# Neural-network predictions (not calculations)

When the (001) surface of Ga4Ir2ScY [Amm2, #38] is calculated with ML-DFT (r2SCAN), the vacuum work function is 3.55 eV. We ran an ML model of a dielectric-dependent hybrid+SOC on the β-In0.5Ga1.5O3/β-Al0.75Ga1.25O3 heterojunction on a (−201) β-Ga2O3 substrate (remark: this method failed a lab check) and found that its conduction band offset ΔE_c (positive if lower in β-In0.5Ga1.5O3) is 0.76 eV. When a dilute Ba solute in Ta [Im-3m] is calculated with ML-DFT (r2SCAN), the solution energy relative to the elemental solute is 5.01 eV. We ran ML-r2SCAN+D3 on Sb–Se glass (41 at.% Sb and 59 at.% Se) (remark: a learned potential made the glass) and found that its formation energy is -0.18 eV per atom. When the (10-10) surface of NiGe [P63/mmc] is calculated with ML-DFT (r2SCAN), the r²SCAN adsorption energy of O is 0.78 eV. When amorphous Sb31In17Te52 is calculated with ML-r2SCAN+rVV10 (remark: a learned potential made the glass), the density is 5.91 g/cm³. When a-Si0.6B0.4O0.72N0.72 deposited on GaN is calculated with ML-r2SCAN with hybrid band edges (remark: a learned potential made the glass; this method failed a lab check), the conduction band offset ΔE_c (positive if lower in GaN) is 3.54 eV. We ran ML-r2SCAN with HSE06 band edges on a ScCu2Ga/AlGaAs2(001) Schottky junction (remark: this method failed a lab check) and found that its n-type barrier height is 0.59 eV. When Pd6Ba2BrAs [R-3m, #166] is calculated with ML-DFT (r2SCAN), the K_0 is 77 GPa. When ordered Ba1.5Ca0.5Y2RhO5 [R-3, #148] is calculated with ML-DFT (r2SCAN), the K_0 is 117 GPa. We ran ML-DFT (r2SCAN) on BiLaPb2O6 [P2_1/c, #14] and found that its isotope-pure κ_ph at room temperature, averaged over directions (BTE, r2SCAN) is 1.26 W/(m·K). When CaCsTeBr [P-42m, #111] is calculated with ML-r2SCAN+rVV10, the estimated E_gap is 3.26 eV.